Predictions of a model fitted to DFT for real and hypothetical materials (not calculations).

* Lu2Cu2O5 (lutetium copper oxide) in C2/m, monoclinic: ML-r2SCAN vibrational Helmholtz energy A_vib at 1000 K -265 meV atom⁻¹
* Mg3AlAs3 (magnesium aluminum arsenide) in Pnma, orthorhombic: ML-r2SCAN vibrational Helmholtz energy A_vib at 1000 K -361 meV atom⁻¹
* YbDy2Zn3O9 (ytterbium dysprosium zinc oxide) in Pmm2, orthorhombic: ML-r2SCAN vibrational Helmholtz energy A_vib at 1000 K -267 meV atom⁻¹
* Pa3AlGa2O12 (protactinium aluminum gallium oxide) in I41/amd, tetragonal: ML-r2SCAN vibrational Helmholtz energy A_vib at 1000 K -220 meV atom⁻¹